Approximate values from a learned model for real and hypothetical materials (not simulated directly)

[ML-DFT (r2SCAN)] tetragonal ScRh5Y4 (No. 123): predicted E_gap = 0.0 eV
[ML-DFT (r2SCAN)] trigonal Sc2SiTe (No. 156): predicted E_gap = 0.0 eV
[ML-DFT (r2SCAN)] trigonal LaFeCo6Ge5 (No. 162): predicted E_gap = 0.0 eV
[ML-DFT (r2SCAN)] tetragonal Zr3Ti10Mo15C13 (No. 139): predicted E_gap = 0.0 eV
[ML-DFT (r2SCAN)] Fe3Mn12Pt (R3): predicted E_gap = 0.0 eV
[ML-DFT (r2SCAN)] Ho5Tl3 (I4/mcm) (remark: 4f levels left out): predicted E_gap = 0.0 eV
[ML-r2SCAN+rVV10] trigonal EuMg2Bi2 (No. 164): predicted E_gap = 0.1 eV
[ML-r2SCAN+rVV10] B3H14C15NO5F4 (C2): predicted E_gap = 3.5 eV
[ML-r2SCAN+U] rhombohedral lithium manganese phosphate (LiMnPO4) (No. 166): predicted E_gap = 4.3 eV
[ML-r2SCAN+rVV10] LaPd3Bi3 (P63/m): predicted E_gap = 0.0 eV
[ML-DFT (r2SCAN)] PbScO(AsO4) (C2/c): predicted E_gap = 3.7 eV
[ML-DFT (r2SCAN)] orthorhombic Ba4SrFe4Ni2Ge10 (No. 38): predicted E_gap = 0.0 eV
[ML-DFT (r2SCAN)] tetragonal Mg3Ti4Mn8Mo9 (No. 123): predicted E_gap = 0.0 eV
[ML-DFT (r2SCAN)] Mg4Re4Si5Ge4Ru4 (I-4m2): predicted E_gap = 0.0 eV
[ML-DFT (r2SCAN)] Sn5Ir6 (Cmmm): predicted E_gap = 0.0 eV
[ML-r2SCAN+rVV10] orthorhombic SnCl4·2H2O (No. 60): predicted E_gap = 3.4 eV